Learned estimates of DFT results (not calculations).

Bi4 Mo1 O12 W1 (space group P21)
functional: ML-r²SCAN
remark: without LO-TO splitting
highest-frequency Γ mode without LO–TO splitting: 971 cm⁻¹